Estimates, from a fitted model

Each compound, then its ML-estimated Debye temperature Θ_D [K]
GdSi3Ge: 373
Pd4Al9La11: 235
SrBa2C6N6O6: 322
CrOS: 483
Ni2TiGe (#225): 303
Sr2CuTe3.9S0.1: 184
LaCu0.97Sb1.95P0.05: 233
Al3.6Ga0.4C3: 747
Co4MgSm: 297
Hf0.13Mo0.87: 400
Ru4Tl3KO12: 321
TaAg3Se4: 141
LaPt0.01Pd1.99As2 (#139): 260
ScBiNd: 215
Ce0.04La0.96P5: 313
Ca4Ge3Pt5: 245
Ni4MgCe (#216): 330
NiSbTe: 256
Ta5Si2.12Pd0.88 (#140): 346
B2Pb: 308
Ba0.5TiHg0.5S3: 246
RhSnFe2: 309
Sn2Sr2Ba: 185
Co6TiW6: 386
La0.9Nd0.1FeAsO0.85: 311
Sn6Rh6Lu: 310
PbI1.94Sc0.06: 105
LaFeAs0.95P0.05O0.85: 312
Ni3Tl2: 231
NiTiP: 518
Nb2.58Mn0.42: 301
Zn13NaP9: 318